Output of a DFT surrogate for known or invented materials (not simulated directly)

When the (010) As1 P3 Sn3 surface (space group Pnma, orthorhombic) is calculated with ML-r²SCAN, the surface energy σ is 0.5 J m⁻². We ran ML-HSE06 + spin-orbit coupling on In0.25Al0.75P/Si0.375Ge0.625 on Ge(110) (remark: this method failed a lab check) and found that its CBO (second layer − the first layer) is 0.0 eV. When SrPt4Ag intermetallic (space group F-43m, cubic) is calculated with ML-HSE06, the estimated VBM–CBM gap is 0.0 eV. We ran ML-HSE06 + spin-orbit coupling on the InAlAs (In content 62.5%)–In0.25Al0.6875Ga0.0625As heterointerface, pseudomorphic on InP(001) (remark: this method failed a lab check) and found that its VBO (first layer − the second layer) is 0.1 eV. We ran ML-r2SCAN+rVV10 on a Ta(110) coating on C-terminated MoC(0001) (remark: this method failed a lab check) and found that its separation work is 6.6 J m⁻². When an YNi/CdTe(110) stack is calculated with ML-r2SCAN with HSE06 band edges (remark: this method failed a lab check), the Schottky barrier to the conduction band is -0.1 eV. We ran ML-r²SCAN on Yb2Cu(SeO4)2(TeO3)2 (space group P-1) and found that its effective hole mass is 16 m₀. We ran ML-r²SCAN on C1 Ge1 Rh2 (space group P-3m1, trigonal) and found that its E_form is 0.0 eV/atom. We ran ML-r²SCAN on the N_P + P_N antisite pair in Cd1 N3 P1 Zn1 (space group Cmc2_1, orthorhombic) (charge: 0) and found that its ΔE for site exchange of a nearby atom pair is 8.1 eV. When lithium cobalt tin fluoride (LiCoSn2F12) (space group R-3, rhombohedral) is calculated with ML-r²SCAN, the rigidity modulus is 25 GPa. When a Ti(0001) coating on Al-terminated AlB2(0001) is calculated with ML-r2SCAN+rVV10 (remark: this method failed a lab check), the separation work is 4.8 J m⁻². When interstitial nitrogen in B3 In1 N4 (space group P-43m, cubic) is calculated with ML-r2SCAN with HSE06 band edges (remark: further charges may be stable), the (+/0) charge transition level above the VBM is 1.4 eV. When Ga1 La4 N1 Te1 (space group Cmcm, orthorhombic) is calculated with ML-r2SCAN+rVV10, the estimated VBM–CBM gap is 0.0 eV. When cobalt gallium germanide (Co5Ga6Ge) (space group Immm, orthorhombic) is calculated with ML-r²SCAN, the bulk modulus B is 156 GPa. When cesium barium hydride (Cs2BaH4) (space group C2, monoclinic) is calculated with ML-r²SCAN, the bulk modulus B is 13 GPa. When Ag5 Au3 Ga8 Mg1 Pt15 (space group I4/mmm, tetragonal) is calculated with ML-r²SCAN, the bulk modulus B is 174 GPa. When Ag1 S1 Sc1 Sr1 Te2 (space group Cmcm, orthorhombic) is calculated with ML-r2SCAN+rVV10, the effective hole mass is 0.5 m₀. When americium titanium tantalum oxide (AmTiTaO6) (space group Pna2_1, orthorhombic) is calculated with ML-r²SCAN, the conduction-band effective mass is 13 m₀. We ran an ML model of a dielectric-dependent hybrid + spin-orbit coupling on the SrSnO3–NaSbO3 heterointerface, pseudomorphic on LaAl0.25Sc0.75O3(001) (remark: this method failed a lab check) and found that its VBO (first layer − the second layer) is 0.0 eV. We ran ML-r2SCAN+rVV10 with HSE06 band edges on PtSe2(0001) on a SrCl2(111) substrate (remark: this method failed a lab check) and found that its Schottky barrier to the conduction band is 3.5 eV. We ran ML-r²SCAN on Hf at infinite dilution in body-centered cubic Mo and found that its dissolution energy from the elemental solute is -0.5 eV. When the GaN/a-P0.6Hf0.4O2.3 interface is calculated with ML-r2SCAN with hybrid band edges (remark: a learned potential made the glass; this method failed a lab check), the CBO (insulator − the semiconductor) is 3.7 eV. When a WSi2/F-terminated diamond(110) stack is calculated with ML-r²SCAN, the specific interfacial energy is -2.5 J m⁻². When the (100) surface of Th4HfAs3 (space group I4/mmm) is calculated with ML-r2SCAN+rVV10, the surface energy σ is 1.2 J m⁻². When lithium incorporated on the calcium sublattice in Ca1 Ge1 O3 (space group P-1, triclinic) (under the most favorable growth conditions for the defect) is calculated with ML-r2SCAN with HSE06 band edges (remark: further charges may be stable), the defect formation energy at mid-gap is 0.9 eV. We ran ML-r2SCAN+rVV10 with HSE06 band edges on an Ir(111) coating on LaAlO3(11−20) and found that its Schottky barrier to the conduction band is 2.1 eV. We ran ML-r²SCAN on In2SbSe5 (space group P2/c) and found that its bulk modulus B is 22 GPa. We ran an ML model of a dielectric-dependent hybrid + spin-orbit coupling on the β-(Al0.625Ga0.375)2O3–β-Al0.75In0.25GaO3 heterointerface, pseudomorphic on β-In0.5Ga1.5O3(−201) (remark: this method failed a lab check) and found that its VBO (first layer − the second layer) is -0.2 eV. We ran ML-r²SCAN on lithium calcium bismuth oxide (LiCa3BiO6) (space group C2/c, monoclinic) and found that its conduction-band effective mass is 0.6 m₀. When a Pb(111) coating on diamond-type C(110) is calculated with ML-r2SCAN+rVV10 (remark: this method failed a lab check), the separation work is 2.0 J m⁻². We ran ML-r²SCAN on NiHfGa amorphous alloy (atomic ratio Ni:Hf:Ga = 40:34:26) (remark: a learned potential made the glass; the modulus is about 15% above a fully relaxed glass's) and found that its Young's modulus of elasticity is 112 GPa. When Pm-3m TiRu(110) on P63/mmc Nb2AlC(0001) is calculated with ML-r2SCAN+rVV10 (remark: this method failed a lab check), the ideal work of separation (W_sep) is 5.2 J m⁻².